{"formula": "Au2 Nb5 V3", "sg": "P2_1/m, monoclinic", "xc": "ML-DFT (r2SCAN)", "largest atomic moment [μB]": 1.23}
{"formula": "Ge1 Ir2 Mn2 Ni1 Zn18", "sg": "Immm, orthorhombic", "xc": "ML-DFT (r2SCAN)", "largest atomic moment [μB]": 3.66}